These calculated values have been blurred a little, so none is exact

{"formula": "wurtzite GaN", "sg": "P63mc", "case": "C on N's site next to C on N's site", "xc": "approximate HSE06", "complex binding energy, C_N(-1) + C_N(-1) → C_N–C_N(-2) [eV]": -0.15}
{"formula": "InGaZnO4", "sg": "P2/m", "case": "Sn_In substitution beside Li at a Zn site, an ordered alloy", "xc": "approximate HSE06", "binding energy associated with Li_Zn(-1) + Sn_In(+1) → Li_Zn–Sn_In(0) [eV]": 0.23}
{"formula": "zinc-blende SiGe", "case": "F_i interstitial next to an O_i interstitial, an ordered alloy", "xc": "approximate HSE06", "remark": "F_i can rearrange into a lower defect", "binding energy for E_F pinned at the conduction band's bottom [eV]": 0.5}
{"formula": "diamond-cubic Ge", "case": "As_Ge-O_i pair", "xc": "approximate HSE06", "neutral-state association energy [eV]": -0.41}
{"formula": "rutile GeO2", "sg": "P42/mnm", "case": "one As atom in place of a host Ge atom directly beside a single Ge vacancy", "xc": "approximate HSE06", "remark": "As_Ge–v_Ge can rearrange into a lower defect; v_Ge(-4) may not be converged; v_Ge can rearrange into a lower defect", "binding energy (attraction positive) for As_Ge(+1) + v_Ge(-4) → As_Ge–v_Ge(-3) [eV]": 1.83}
{"formula": "β-Ga2O3", "sg": "C2/m", "case": "F on the O sublattice and Ti on the Ga sublattice on neighbouring sites", "xc": "approximate HSE06", "binding energy (positive if they attract) (F_O(+1) + Ti_Ga(0) → F_O–Ti_Ga(+1)) [eV]": 0.18}
{"formula": "2H-MoS2", "case": "vacancy on the Mo sublattice directly beside the H_i defect", "xc": "approximate HSE06", "energy lowering upon pairing, v_Mo(-2) + H_i(+1) → v_Mo–H_i(-1) [eV]": 2.3}
{"formula": "monoclinic HfO2", "case": "nearest-neighbour pair of the Zr-on-Hf substitution and La substituting for Hf", "xc": "approximate HSE06", "binding energy (positive if they attract) (between neutral defects) [eV]": -0.19}